ML estimates for known or invented materials

Compound & Space group & System & Functional & Remark & Transition level above valence band (+1/0) [eV] \\
\hline
ZnSb4O9 & P2/c, #13 & O(Zn) defect & ML-r2SCAN with HSE06 band edges & further charges may be stable & 1.13 \\